A machine-learned model estimated all of the following values to approximate the stated functional; they are not calculations or measurements. Some random noise has been added.

For the relaxed interfacial work of separation for Ti-terminated lead titanate (100) covered first with nitrogen at 4.6 atoms per nm² and then with gold(111) (remark: not checked against measurements), the surrogate r2SCAN meta-GGA value is 0.4 J m⁻².
The predicted work of separation (relaxed separated slabs minus the joined interface, per unit area, with the impurity on its preferred side) for a film of copper(111) on Ta-terminated ditantalum nitride (0001) with 5.5 atoms of fluorine per square nanometre at the interface (remark: not checked against measurements), using surrogate r2SCAN meta-GGA, is about 1.4 J m⁻².
Checked the surrogate r2SCAN meta-GGA dopant segregation energy for the beryllium-on-Si substitution at the silicon(001) face beneath a layer of amorphous Si0.7Ge0.3O2 (remark: an idealized interface; a learned potential made the glass) and got -1.75 eV.
For the Sb$_{Si}$–Fe$_{Si}$ pair in zinc-blende SiGe (an ordered alloy), we find the surrogate HSE06 hybrid DFT binding energy E$_{b}$ for neutral defects (isolated defects minus complex) to be 1.5 eV.
The binding energy (positive if they attract) (between neutral defects) that surrogate HSE06 hybrid DFT assigns to Mg on Al's site next to interstitial Zn in wurtzite AlN (P63mc) is 5.5 eV.
For an interface between lanthanum monogermanide and germanium(001) containing the Se_Ge substitutional defect (remark: an idealized interface), surrogate r2SCAN meta-GGA gives the solute segregation energy (energy with the dopant at its preferred interface site less that with it in the semiconductor) as -3.0 eV.
Surrogate HSE06 hybrid DFT predicts the pairwise binding energy for the 1NN complex of the tantalum adatom with copper occupying one Te site in 1L molybdenum ditelluride (remark: all defects neutral) to be 0.36 eV.
Entry for a pair made of a fluorine substitutional on oxygen and a chlorine interstitial defect in anatase titanium(IV) oxide (I4_1/amd): surrogate HSE06 hybrid DFT E_bind (neutral pair from neutral constituents, positive if bound) = 3.0 eV.
With surrogate HSE06 hybrid DFT, the binding energy (positive if they attract) (between neutral defects) for a Br–Mo defect pair (Br_O–Mo_Al) in alpha-alumina (R-3c) is 0.79 eV.
In surrogate HSE06 hybrid DFT, the binding energy Eb (neutral pair from neutral constituents, positive if bound) associated with substitutional bromine next to an interstitial chlorine atom in Ge is 2.6 eV.
Result for aluminum(001) on hafnium disilicide (111) with boron at an areal density of 6.6 nm^-2 where the two meet (remark: this method has passed no lab check, and failed one on pairs that react), surrogate r2SCAN+rVV10 level, separation energy per unit area (after relaxation, impurity kept on the side that minimizes the energy): 2.0 J m⁻².
Here the relaxed film-substrate work of separation for an interface holding chlorine at a coverage of 1/3 ML between tin(100) and lithium oxide (111) (remark: this method failed a lab check: a work of adhesion's change between two substrates) is given by surrogate r2SCAN+rVV10 as about 0.5 J m⁻².
For a system consisting of an O substitutional on P adjacent to a Cl interstitial in zinc blende GaP, the surrogate HSE06 hybrid DFT E$_{bind}$ for neutral defects (energy cost of separating the pair) is 3.5 eV.
Modelling the aluminum(001)/dimolybdenum carbide (110) boundary decorated with 1.2e15 atoms/cm² of silicon (remark: this method has passed no lab check, and failed one on pairs that react) with surrogate r2SCAN+rVV10, one finds that the relaxed work of separation (cost per unit area of detaching the film, with the impurity on the more favourable face) is 1.7 J m⁻².
For the AgMg(110)/Mg-terminated magnesium diboride (0001) interface after the addition of 0.25 ML of hydrogen (remark: not checked against measurements), surrogate r2SCAN meta-GGA gives the relaxed film-substrate work of separation as about 1.65 J m⁻².
The value we adopt for the surrogate HSE06 hybrid DFT binding energy (positive if they attract) (between neutral defects) of the titanium-titanium pair (Ti_Si–Ti_Si) in elemental silicon-I is about 2.05 eV.
For a system consisting of the interface between titanium aluminide (101) and calcium zirconate (001) containing manganese at a dose of 1.3e15 cm^-2 (remark: this method failed a lab check: a work of adhesion's change between two substrates), the surrogate r2SCAN+rVV10 relaxed work of separation (cost per unit area of detaching the film, with the impurity on the more favourable face) is 2.30 J m⁻².
